These calculated values have been blurred a little, so none is exact

Formula	Space group	Case	Functional	Remark	Result
fluorite CaF2	-	Y on the Ca sublattice and the La-on-Ca substitution on neighbouring sites	approximate HSE06	the host may rearrange around La_Ca–Y_Ca(0)	+1/0 thermodynamic level (from VBM) 8.01 eV
wurtzite GaN	P63mc	B replacing a Ga atom paired with interstitial Be	approximate HSE06	-	transition level above valence band (+2/0) 3.4 eV
rutile SnO2	-	Ta at a Sn site paired with a Sn vacancy	approximate HSE06	Ta_Sn–v_Sn(+2) can rearrange into a lower defect; the host may rearrange around Ta_Sn–v_Sn(+2); a lower state of Ta_Sn–v_Sn(+2) may be missing; Ta_Sn–v_Sn(+1) can rearrange into a lower defect; the host may rearrange around Ta_Sn–v_Sn(+1); Ta_Sn–v_Sn can rearrange into a lower defect	thermodynamic charge transition level (+2/+1) from the valence band 1.25 eV
monoclinic HfO2	P21/c	Sn on the Hf sublattice as a nearest neighbour of a single N interstitial	approximate HSE06	Sn_Hf–N_i(+5) may not be converged	transition level above valence band (+5/+3) 0.05 eV
HfSiO4	I41/amd	Ti on Hf's site next to a vacancy of O	approximate HSE06	-	ε(+2/+1) above the valence band maximum 3.28 eV
crystalline InGaZnO4, with Ga and Zn ordered in rows	-	Sn_In-F_i complex	approximate HSE06	Sn_In–F_i(+1) is lower with its parts further apart; the host may rearrange around Sn_In–F_i(+1); Sn_In–F_i(0) is lower with its parts further apart; Sn_In–F_i can rearrange into a lower defect	transition level above valence band (+1/0) 0.88 eV
corundum (Al2O3)	-	Ge at a site normally held by Al with Ge occupying one Al site as its nearest neighbour	approximate HSE06	-	(0/-2) level measured from the valence band maximum 5.83 eV
HfZrO4	Pc	complex of Ta at a site normally held by Hf and the Sc-on-Hf substitution at nearest-neighbour separation, an ordered alloy	approximate HSE06	some electrons of Sc_Hf–Ta_Hf(-4) may be the host's own	transition level above valence band (-1/-4) 5.62 eV
silicon	-	Al_Si-In_Si complex	approximate HSE06	-	transition level for 0/-1 relative to the VBM 0.73 eV
low quartz (SiO2)	-	nearest-neighbor pair of S replacing an O atom and Hf in place of one Si atom	approximate HSE06	some electrons of Hf_Si–S_O(-2) may be the host's own; the host may rearrange around Hf_Si–S_O(-2)	position of the 0/-2 level above the VBM 7.24 eV
β-Ga2O3	C2/m	first-neighbour pair formed by C on the O sublattice and substitutional C on the O site	approximate HSE06	-	energy of the +1/-1 transition above the valence band top 3.19 eV
MgO	Fm-3m	F on O's site next to Sc on Mg's site	approximate HSE06	-	position of the +2/+1 level above the VBM 5.64 eV
zinc-blende GaP	-	vacant Ga site	approximate HSE06	v_Ga can rearrange into a lower defect	ε(-2/-3) above the valence band maximum 1.42 eV
hexagonal GeO2	-	Ge vacancy	approximate HSE06	v_Ge can rearrange into a lower defect	thermodynamic 0/-2 level above the valence band 3.86 eV
bulk 2H-MoS2	-	W-on-Mo substitution with the V_S defect as its nearest neighbour	approximate HSE06	-	transition level above valence band (0/-1) 0.69 eV
zinc-blende InP	F-43m	P_In substitution	approximate HSE06	-	transition level above valence band (+2/+1) 0.8 eV
wurtzite AlN	P63mc	interstitial N	approximate HSE06	-	-1/-3 ionization level above the VBM 5.08 eV
wurtzite BeO	P63mc	B_Be-H_i pair	approximate HSE06	B_Be–H_i(-4) may not be converged	transition level above valence band (-2/-4) 8.59 eV
monoclinic ZrO2	P21/c	substitutional Ga on the Zr sublattice beside C at an O site	approximate HSE06	-	(+3/+2) level measured from the valence band maximum 3.1 eV
4H-SiC	-	P_C substitutional defect directly beside substitutional F on the C site	approximate HSE06	-	+2/+1 level relative to the VBM 2.44 eV
zinc-blende ZnSe	F-43m	V_Se-V_Zn pair	approximate HSE06	-	position of the 0/-2 level above the VBM 1.31 eV
wurtzite ZnO	-	Ag_Zn-Sn_Zn pair	approximate HSE06	-	transition level above valence band (+2/+1) 0.46 eV
hexagonal La2O3	-	single O vacancy paired with Si substituting for La at nearest-neighbour distance	approximate HSE06	-	(+1/-1) level measured from the valence band maximum 5.07 eV
bulk hexagonal BN	-	Mg in place of one B atom next to O replacing a N atom	approximate HSE06	-	energy of the +1/0 transition above the valence band top 0.58 eV
zinc-blende ZnTe	-	complex of a P atom occupying a Te site and a H_i interstitial	approximate HSE06	-	transition level above valence band (0/-2) 1.98 eV
C	Fd-3m	B_C-S_C complex	approximate HSE06	-	0/-1 charge-state transition energy above the VBM 4.83 eV
sinoite (Si2N2O)	-	empty N lattice site paired with a single Si vacancy at nearest-neighbour distance	approximate HSE06	v_N–v_Si can rearrange into a lower defect	transition level for +1/0 relative to the VBM 1.04 eV